Estimated by a model fitted to DFT

Within surrogate HSE06, a nearest-neighbor K<sub>i</sub>–Nb<sub>Al</sub> pair in corundum (alumina) (remark: shallow levels aren't counted) is found to have a (-/2-) thermodynamic transition level above the valence band edge of 7.97 eV.

A nearest-neighbor V<sub>Ga</sub>–Ta<sub>Ga</sub> pair in 3C-gallium phosphide was studied in ML-predicted HSE06 (remark: shallow levels aren't counted), where its (+/0) thermodynamic transition level above the valence band edge equals 0.21 eV.

Within ML-predicted HSE06, a nearest-neighbor P<sub>Cu</sub>–Na<sub>Cu</sub> pair in cuprous oxide (Cu<sub>2</sub>O) (space group No. 224) is found to have an E<sub>bind</sub> (E<sub>F</sub> at the CBM, positive means attraction) of 0.34 eV.

Within estimated HSE06, a nearest-neighbor P<sub>C</sub>–Au<sub>Si</sub> pair in 4H-silicon carbide is found to have an E<sub>bind</sub> (Au<sub>Si</sub><sup>3-</sup> + P<sub>C</sub><sup>+</sup> -> (Au<sub>Si</sub>-P<sub>C</sub>)<sup>2-</sup>, positive means attraction) of 2.07 eV.

Within estimated r²SCAN, interstitial nickel diffusion in monoclinic hafnium oxide (space group No. 14) (charge state +1) is found to have a migration barrier of 2.6 eV.

Interstitial vanadium diffusion in wurtzite aluminum nitride (space group No. 186) (charge state 0) was studied in estimated r²SCAN, where its migration barrier equals 2.05 eV.

Within ML-HSE06, a nearest-neighbor Li<sub>Si</sub>–Ge<sub>Si</sub> pair in alpha-quartz silica (remark: shallow levels aren't counted) is found to have a (0/-) thermodynamic transition level above the valence band edge of 2.23 eV.

A nearest-neighbor Na<sub>Sn</sub>–In<sub>Sn</sub> pair in α-tin monoxide was studied in surrogate HSE06, where its E<sub>bind</sub> (E<sub>F</sub> at the VBM, positive means attraction) equals 0.14 eV.

Sb on Mg's site next to interstitial N in MgO (space group Fm-3m) was studied in ML-predicted HSE06 (remark: shallow levels aren't counted), where its (+/0) thermodynamic transition level above the valence band edge equals 3.5 eV.

A nearest-neighbor Y<sub>B</sub>–Y<sub>B</sub> pair in c-boron nitride was studied in ML-HSE06, where its E<sub>bind</sub> (E<sub>F</sub> at the VBM, positive means attraction) equals 0.63 eV.

Within ML-HSE06, a nearest-neighbor S<sub>O</sub>–N<sub>O</sub> pair in c-indium oxide (remark: shallow levels aren't counted) is found to have a (+/-) thermodynamic transition level above the valence band edge of 2.43 eV.

Within ML-HSE06, a nearest-neighbor Si<sub>Y</sub>–In<sub>Y</sub> pair in cubic yttrium oxide (remark: shallow levels aren't counted) is found to have a (+/-) thermodynamic transition level above the valence band edge of 4.7 eV.

Within ML-HSE06, a nearest-neighbor Y<sub>Zr</sub>–As<sub>O</sub> pair in monoclinic zirconia is found to have an E<sub>bind</sub> (As<sub>O</sub><sup>+</sup> + Y<sub>Zr</sub><sup>-</sup> -> (As<sub>O</sub>-Y<sub>Zr</sub>)<sup>0</sup>, positive means attraction) of 0.42 eV.

Mg on Ti's site next to Zn on Ti's site in rutile TiO2 (space group P42/mnm) was studied in ML-estimated HSE06, where its E<sub>bind</sub> (Mg<sub>Ti</sub><sup>0</sup> + Zn<sub>Ti</sub><sup>+</sup> -> (Mg<sub>Ti</sub>-Zn<sub>Ti</sub>)<sup>+</sup>, positive means attraction) equals 0.57 eV.

Within ML-estimated HSE06, a nearest-neighbor Ti<sub>Ga</sub>–La<sub>In</sub> pair in IGZO (InGaZnO<sub>4</sub>) (space group No. 10) (alloy with ordered site occupancy) is found to have an E<sub>bind</sub> (E<sub>F</sub> at midgap, positive means attraction) of 0.11 eV.

A nearest-neighbor I<sub>O</sub>–Cd<sub>Si</sub> pair in hafnium silicate (HfSiO<sub>4</sub>) (space group No. 141) was studied in surrogate HSE06 (remark: shallow levels aren't counted), where its (2+/+) thermodynamic transition level above the valence band edge equals 0.88 eV.

A nearest-neighbor Fe<sub>i</sub>–Ag<sub>Si</sub> pair in diamond cubic silicon (space group No. 227) was studied in estimated HSE06 (remark: shallow levels aren't counted), where its (+/0) thermodynamic transition level above the valence band edge equals 0.53 eV.

Within ML-predicted HSE06, interstitial bromine diffusion in rutile tin dioxide (space group No. 136) (charge state +1) is found to have a migration barrier of 0.53 eV.

A nearest-neighbor Li<sub>Ga</sub>–Cu<sub>Ga</sub> pair in β-gallium oxide (space group No. 12) was studied in ML-HSE06, where its E<sub>bind</sub> (Cu<sub>Ga</sub><sup>0</sup> + Li<sub>Ga</sub><sup>2-</sup> -> (Cu<sub>Ga</sub>-Li<sub>Ga</sub>)<sup>2-</sup>, positive means attraction) equals 0.41 eV.

A nearest-neighbor Te<sub>Se</sub>–Ag<sub>Zn</sub> pair in zinc-blende ZnSe was studied in ML-HSE06, where its E<sub>bind</sub> (Ag<sub>Zn</sub><sup>+</sup> + Te<sub>Se</sub><sup>0</sup> -> (Ag<sub>Zn</sub>-Te<sub>Se</sub>)<sup>+</sup>, positive means attraction) equals 0.67 eV.

A nearest-neighbor O<sub>i</sub>–Ta<sub>Si</sub> pair in β-silicon nitride was studied in ML-estimated HSE06, where its E<sub>bind</sub> (Ta<sub>Si</sub><sup>+</sup> + O<sub>i</sub><sup>2-</sup> -> (Ta<sub>Si</sub>-O<sub>i</sub>)<sup>-</sup>, positive means attraction) equals 2.44 eV.

A nearest-neighbor Co<sub>i</sub>–Sn<sub>C</sub> pair in cubic diamond (carbon) was studied in ML-predicted HSE06, where its E<sub>bind</sub> (Sn<sub>C</sub><sup>0</sup> + Co<sub>i</sub><sup>0</sup> -> (Sn<sub>C</sub>-Co<sub>i</sub>)<sup>0</sup>, positive means attraction) equals 0.3 eV.

Within ML-estimated HSE06, a nearest-neighbor Mn<sub>Sr</sub>–Ba<sub>Sr</sub> pair in tetragonal strontium titanate (remark: shallow levels aren't counted) is found to have a (+/0) thermodynamic transition level below the conduction band edge of 2.23 eV.

Interstitial tin diffusion in zinc-blende ZnS (space group No. 216) (charge state +2) was studied in ML-estimated HSE06, where its migration barrier equals 1.05 eV.